Surrogate-model predictions

4H-SiC, complex of beryllium substituting for silicon and a nickel interstitial; ML-HSE06; binding energy (positive if they attract) (Be_Si(-2) + Ni_i(0) → Be_Si–Ni_i(-2)) 0.96 eV
alpha-quartz SiO2, Cu interstitial beside substitutional Re on the Si sublattice; ML-estimated HSE06; binding energy for E_F pinned at the valence band's top -3.09 eV
hexagonal GaN, carbon on the nitrogen site paired with a copper interstitial; ML-HSE06; energy released by the reaction C_N(0) + Cu_i(+1) → C_N–Cu_i(+1) 1.3 eV
monoclinic HfO2, nearest-neighbour configuration of Nb on the Hf sublattice and the Li_i defect; ML-estimated HSE06; defect-pair binding energy for Nb_Hf(0) + Li_i(+1) → Nb_Hf–Li_i(+1) 0.18 eV